Estimated by a model fitted to DFT

monoclinic HfO2, K on Hf's site next to interstitial Cr
functional: surrogate HSE06
remark: shallow levels aren't counted
+3/+2 transition level relative to the CBM (downward): 5.11 eV

w-AlN, one Cl atom in an interstitial position and a single Ga atom replacing Al on neighbouring sites
functional: estimated HSE06
neutral complex dissociation energy: 0.15 eV

α-Al2O3 in R-3c, N_O-Te_O complex
functional: ML-HSE06
remark: shallow levels aren't counted
ε(+3/+2) referenced to the valence band edge: 1.37 eV

diamond cubic Si in Fd-3m, Bi substituting for Si paired with a Co_i interstitial
functional: ML-predicted HSE06
reaction energy gain for Bi_Si(+1) + Co_i(0) → Bi_Si–Co_i(+1): -0.03 eV

SnO, Be(i) in charge state +2, tetragonal
functional: surrogate r2SCAN
migration barrier: 0.73 eV

zinc-blende InP, substitutional Al on the In sublattice diffusing with a In vacancy with charge -3
functional: estimated r2SCAN
rate-limiting migration barrier: 2.3 eV

rock-salt MgO, single Re atom replacing Mg in the first coordination shell of one Y atom in place of a host Mg atom
functional: ML-predicted HSE06
remark: shallow levels aren't counted
(-1/-2) level measured from the valence band maximum: 6.41 eV

wurtzite GaN, P on the Ga site paired with a Ga vacancy
functional: estimated HSE06
remark: shallow levels aren't counted
position of the 0/-1 level above the VBM: 1.65 eV

wurtzite ZnO, Ga_Zn-Ni_Zn complex
functional: ML-HSE06
complex binding energy for total charge +1: -0.06 eV

fluorite CeO2, Be at a Ce site paired with Sc at a Ce site
functional: ML-HSE06
binding energy in the neutral charge state: 0.89 eV

2H-WSe2, Ca_W-Sc_W pair
functional: surrogate HSE06
binding energy of the pair in charge state 0: 1.34 eV

cubic BN, Ba substituting for B with interstitial Cu as its nearest neighbour
functional: ML-predicted HSE06
equilibrium binding energy at mid-gap: 1.65 eV

4H-SiC, interstitial Fe next to interstitial H
functional: surrogate HSE06
binding energy (positive if they attract) (between neutral defects): 2.25 eV

zinc-blende GaSb in F-43m, nearest-neighbour pair of Si occupying one Ga site and Ti occupying one Ga site
functional: ML-predicted HSE06
energy lowering upon pairing, Si_Ga(+1) + Ti_Ga(+1) + 2 e⁻ → Si_Ga–Ti_Ga(0): -0.18 eV

BeO, S interstitial with charge -2, wurtzite
functional: estimated r2SCAN
long-range migration barrier: 2.4 eV

ZnSe in F-43m, Mn(i), q = +1, zinc-blende
functional: ML-estimated r2SCAN
migration barrier: 0.46 eV